Q: What does ML-r²SCAN give for a film of CdNb on a-HfO2 (remark: a learned potential made the glass; this method failed a lab check)?
A: The metal gate effective work function is 3.72 eV.

Task: estimate the ML-r²SCAN result for a film of Zr3Sc on a-Al2O3 (remark: a learned potential made the glass; this method failed a lab check).
Answer: metal gate effective work function 3.59 eV